Estimates for ideal, clean interfaces

{"compound": "P4/nmm BaHCl(001) on Fm-3m NaF(100)", "method": "surrogate r2SCAN+rVV10", "work of separation W_sep [J m-2]": 0.33}
{"compound": "film of RuAl (110) on MgF2 (110)", "method": "surrogate r2SCAN+rVV10", "remark": "this method failed a lab check: a work of adhesion's change between two substrates", "work of separation W_sep [J m-2]": 0.62}
{"compound": "film of FeAl3Si2 (001) on TiB (001)", "method": "surrogate r2SCAN+rVV10", "work of separation W_sep [J m-2]": 4.14}
{"compound": "film of Mo3B2 (100) on VIr3 (100)", "method": "surrogate r2SCAN+rVV10", "work of separation W_sep [J m-2]": 6.06}
{"compound": "film of LaSb (100) on BiAlO3 (11-20)", "method": "surrogate r2SCAN+rVV10", "remark": "this method failed a lab check: work of separation", "work of separation W_sep [J m-2]": 1.44}
{"compound": "Im-3m Cr(100) on I4/m Hf5Te4(110)", "method": "surrogate r2SCAN+rVV10", "work of separation W_sep [J m-2]": 1.7}
{"compound": "film of Ti3O (0001) on YOF (0001)", "method": "surrogate r2SCAN+rVV10", "remark": "this method failed a lab check: work of separation", "work of separation W_sep [J m-2]": 1.18}
{"compound": "film of Ti2AlN (0001) on Ta6S (100)", "method": "surrogate r2SCAN+rVV10", "work of separation W_sep [J m-2]": 4.09}
{"compound": "film of ScSb (100) on TiSi2 (010) (Cmcm)", "method": "surrogate r2SCAN+rVV10", "work of separation W_sep [J m-2]": 1.88}
{"compound": "film of NbO (100) on FeNi (101)", "method": "surrogate r2SCAN+rVV10", "work of separation W_sep [J m-2]": 3.93}
{"compound": "film of Ti3InN (110) on ScAl3 (100)", "method": "surrogate r2SCAN+rVV10", "work of separation W_sep [J m-2]": 3.22}
{"compound": "film of SrTl (100) on Pt (110)", "method": "surrogate r2SCAN+rVV10", "work of separation W_sep [J m-2]": 3.64}
{"compound": "Pm-3m TmTl(100) on R-3m Bi2Te3(0001)", "method": "surrogate r2SCAN+rVV10", "remark": "this method failed a lab check: work of separation", "work of separation W_sep [J m-2]": 2.15}
{"compound": "film of CoSi2 (111) on InF3 (0001)", "method": "surrogate r2SCAN+rVV10", "remark": "this method failed a lab check: work of separation", "work of separation W_sep [J m-2]": 0.76}
{"compound": "film of Nb3Pt (100) on Nb3Ge (100)", "method": "surrogate r2SCAN+rVV10", "work of separation W_sep [J m-2]": 5.2}
{"compound": "Pm-3m MgAu(100) on Pnnm RuSb2(110)", "method": "surrogate r2SCAN+rVV10", "remark": "this method failed a lab check: work of separation", "work of separation W_sep [J m-2]": 1.48}